A fitted model's guesses for possibly hypothetical materials (not simulated directly).

ML-r²SCAN+rVV10 with HSE06 band edges run on P4/mmm Sr2Nb5O9(001) on P63mc RhN(11-20) (remark: this method failed a lab check) finished: n-type Schottky barrier = 0.5 eV